# Output of a DFT surrogate for known or invented materials (not simulated directly)

crystal & theory & remark & unrelaxed work of separation [J/m²] \\
\hline
Zn on top of amorphous SiO₂ & ML-DFT (r2SCAN) & a learned potential made the glass & 0.21 \\
Zr₃Sr on top of amorphous Al₂O₃ & ML-DFT (r2SCAN) & a learned potential made the glass & 2.52 \\
largely disordered La3Cu on amorphous Al2O3 with 2 O/nm² between them & ML-DFT (r2SCAN) & a learned potential made the glass & 3.75 \\
crystalline Ni₃Ti on top of amorphous Al₂O₃, with 2 interfacial O atoms per nm² & ML-DFT (r2SCAN) & a learned potential made the glass & 3.07 \\
Sb₃Be on top of amorphous SiO₂ & ML-DFT (r2SCAN) & a learned potential made the glass & 0.31 \\
crystalline HfAuN2 on amorphous ZrO2 with 4.5 O/nm² between them & ML-DFT (r2SCAN) & a learned potential made the glass & 4.07 \\
Sn₃Ru on top of amorphous Al₂O₃ & ML-DFT (r2SCAN) & a learned potential made the glass & 0.33 \\
AlNi on top of amorphous Al₂O₃, with 4.5 interfacial O atoms per nm² & ML-DFT (r2SCAN) & a learned potential made the glass & 3.01 \\